Surrogate-model predictions

{"formula": "β-Si3N4", "sg": "P63/m, hexagonal", "case": "Se_{N}–H_{i}", "xc": "ML-predicted DFT-HSE06", "remark": "shallow levels aren't counted", "(0/2-) charge transition level above the VBM [eV]": 5.36}
{"formula": "4H-SiC", "sg": "P63mc", "case": "Cl on C's site next to O on C's site", "xc": "ML-estimated DFT-HSE06", "remark": "shallow levels aren't counted", "(2+/+) charge transition level above the VBM [eV]": 2.06}
{"formula": "bixbyite In2O3", "case": "S_{O}–v_{In}", "xc": "ML-DFT-HSE06", "remark": "shallow levels aren't counted", "(3+/2+) charge transition level above the VBM [eV]": 1.68}
{"formula": "cubic BN", "case": "P_{N}–Y_{B}", "xc": "estimated DFT-HSE06", "remark": "shallow levels aren't counted", "(2+/+) charge transition level above the VBM [eV]": 1.12}
{"formula": "beta-Ga2O3", "sg": "C2/m", "case": "Cl on O's site next to Se on O's site", "xc": "ML-DFT-HSE06", "remark": "shallow levels aren't counted", "(3+/+) charge transition level above the VBM [eV]": 1.2}
{"formula": "InGaZnO4", "sg": "P2/m, monoclinic", "case": "Nb_{Zn}–Sn_{In}, atomically ordered alloy", "xc": "ML-estimated DFT-HSE06", "remark": "shallow levels aren't counted", "(3+/2+) charge transition level above the VBM [eV]": 2.31}
{"formula": "α-GaN", "case": "Be_{Ga}–O_{i}", "xc": "ML-predicted DFT-HSE06", "remark": "shallow levels aren't counted", "(+/0) charge transition level above the VBM [eV]": 0.61}
{"formula": "zinc-blende GaP", "sg": "F-43m", "case": "Li on Ga's site next to O on P's site", "xc": "ML-predicted DFT-HSE06", "remark": "shallow levels aren't counted", "(0/-) charge transition level above the VBM [eV]": 0.2}
{"formula": "Si2N2O", "sg": "Cmc21, orthorhombic", "case": "Ag_{Si}–Al_{Si}", "xc": "ML-predicted DFT-HSE06", "remark": "shallow levels aren't counted", "(3-/4-) charge transition level above the VBM [eV]": 4.27}
{"formula": "wurtzite AlN", "sg": "P63mc, hexagonal", "case": "Cl_{N}–v_{N}", "xc": "surrogate DFT-HSE06", "remark": "shallow levels aren't counted", "(3+/2+) charge transition level above the VBM [eV]": 2.91}
{"formula": "rutile GeO2", "sg": "P42/mnm, tetragonal", "case": "Ti_{Ge}–Mn_{i}", "xc": "surrogate DFT-HSE06", "remark": "shallow levels aren't counted", "(3+/2+) charge transition level above the VBM [eV]": 1.2}
{"formula": "HfZrO4", "sg": "Pc, monoclinic", "case": "Be_{Zr}–Ta_{Hf}, atomically ordered alloy", "xc": "ML-estimated DFT-HSE06", "remark": "shallow levels aren't counted", "(3+/2+) charge transition level above the VBM [eV]": 0.34}
{"formula": "diamond cubic Si", "sg": "Fd-3m, cubic", "case": "Mn_{i}–Mn_{i}", "xc": "estimated DFT-HSE06", "remark": "shallow levels aren't counted", "(+/0) charge transition level above the VBM [eV]": 0.87}
{"formula": "2H-WSe2", "sg": "P63/mmc", "case": "Ba on W's site next to Mg on W's site", "xc": "surrogate DFT-HSE06", "remark": "shallow levels aren't counted", "(2-/3-) charge transition level above the VBM [eV]": 1.38}
{"formula": "sphalerite-type CdTe", "case": "Ti_{Cd}–v_{Cd}", "xc": "ML-predicted DFT-HSE06", "remark": "shallow levels aren't counted", "(2+/0) charge transition level above the VBM [eV]": 0.08}
{"formula": "tetragonal rutile SnO2", "case": "Ge_{Sn}–W_{Sn}", "xc": "surrogate DFT-HSE06", "remark": "shallow levels aren't counted", "(2+/+) charge transition level above the VBM [eV]": 2.3}
{"formula": "α-Al2O3", "sg": "R-3c, rhombohedral", "case": "Ge_{Al}–Li_{Al}", "xc": "estimated DFT-HSE06", "remark": "shallow levels aren't counted", "(-/3-) charge transition level above the VBM [eV]": 6.52}
{"formula": "A-La2O3", "case": "Sn_{La}–O_{i}", "xc": "surrogate DFT-HSE06", "remark": "shallow levels aren't counted", "(+/-) charge transition level above the VBM [eV]": 1.87}
{"formula": "baddeleyite-type HfO2", "case": "Ca_{Hf}–Ca_{Hf}", "xc": "surrogate DFT-HSE06", "remark": "shallow levels aren't counted", "(-/2-) charge transition level above the VBM [eV]": 1.1}
{"formula": "monoclinic ZrO2", "sg": "P21/c", "case": "Se on O's site next to interstitial Cl", "xc": "surrogate DFT-HSE06", "remark": "shallow levels aren't counted", "(5+/3+) charge transition level above the VBM [eV]": 0.72}
{"formula": "2H-MoS2", "sg": "P63/mmc", "case": "Nb on Mo's site next to a vacancy of S", "xc": "ML-estimated DFT-HSE06", "remark": "shallow levels aren't counted", "(-/2-) charge transition level above the VBM [eV]": 1.34}
{"formula": "HfSiO4", "sg": "I41/amd, tetragonal", "case": "In_{Si}–Si_{Hf}", "xc": "surrogate DFT-HSE06", "remark": "shallow levels aren't counted", "(+/0) charge transition level above the VBM [eV]": 0.66}
{"formula": "rutile TiO2", "case": "Na_{Ti}–Na_{Ti}", "xc": "ML-estimated DFT-HSE06", "remark": "shallow levels aren't counted", "(2-/4-) charge transition level above the VBM [eV]": 0.99}
{"formula": "Ge-I", "case": "Zn_{Ge}–Ni_{i}", "xc": "ML-DFT-HSE06", "remark": "shallow levels aren't counted", "(0/-) charge transition level above the VBM [eV]": 0.04}